{"compound": "Zn2Si3Se8", "space_group": "P4332", "method": "ML-r²SCAN0", "ion-clamped dielectric constant": 6.27}
{"compound": "Na2KBS3", "space_group": "#82", "method": "ML-HSE06", "ion-clamped dielectric constant": 3.20}
{"compound": "BeNaAs", "space_group": "#129", "method": "ML-HSE06", "ion-clamped dielectric constant": 7.13}
{"compound": "CoLi6Cl8 Suzuki phase", "method": "ML-HSE06", "ion-clamped dielectric constant": 2.92}